C<sub>2</sub>H<sub>7</sub>K<sub>2</sub>NO<sub>13</sub>V<sub>2</sub> (P-1) was studied in ML-DFT-HSE06, where its static relative permittivity equals 6.07.
Within ML-HSEsol, AuCl<sub>2</sub>K (R-3m) is found to have a static relative permittivity of 4.01.
Within ML-r2SCAN and HSE06, LaSc<sub>3</sub>Se<sub>6</sub> (P2<sub>1</sub>/m) is found to have a static relative permittivity of 19.5.
Within ML-r2SCAN and r2SCAN+rVV10, AlBa<sub>2</sub>SbTe<sub>5</sub> (Pnma) is found to have a static relative permittivity of 17.6.
BaTe<sub>3</sub> (P-42<sub>1</sub>m) was studied in ML-r2SCAN and r2SCAN+rVV10, where its static relative permittivity equals 20.4.
Within ML-DFT-r2SCAN, Al<sub>3</sub>Bi<sub>4</sub>Li<sub>6</sub>Sb<sub>3</sub>Se<sub>18</sub> (C2/c) is found to have a static relative permittivity of 36.5.
Within ML-r2SCAN and r2SCAN+rVV10, KNaThAg2S4 (Cm) is found to have a static relative permittivity of 12.4.
AgAl3As2S2 (P-4m2) was studied in ML-DFT-HSE06, where its static relative permittivity equals 8.6.
Ge(AsO4)F (Pnma) was studied in ML-DFT-r2SCAN, where its static relative permittivity equals 7.9.
F<sub>2</sub>Mn (P4<sub>2</sub>/mnm) was studied in ML-r2SCAN+U and HSE06, where its static relative permittivity equals 7.2.
Ga<sub>2</sub>Se<sub>4</sub>Zn (I-4) was studied in ML-r2SCAN and r2SCAN+rVV10, where its static relative permittivity equals 9.7.
Co<sub>3</sub>Cr<sub>4</sub>LaO<sub>12</sub> (Im-3) was studied in ML-DFT-r2SCAN, where its static relative permittivity equals 17.1.
Within ML-r2SCANh, CdF<sub>6</sub>FeLi (P-31c) is found to have a static relative permittivity of 7.9.
Within ML-r2SCAN+U, with HSE06's ε∞, Fe<sub>2</sub>O<sub>8</sub>Ti<sub>3</sub> (P2/m) is found to have a static relative permittivity of 33.9.
Within ML-DFT-r2SCAN, Ca<sub>5</sub>N<sub>27</sub>P<sub>7</sub>Ti<sub>9</sub> (C222<sub>1</sub>) is found to have a static relative permittivity of 33.3.
Within ML-r2SCAN and r2SCAN+rVV10, KSmTe<sub>2</sub> (R-3m) is found to have a static relative permittivity of 12.3.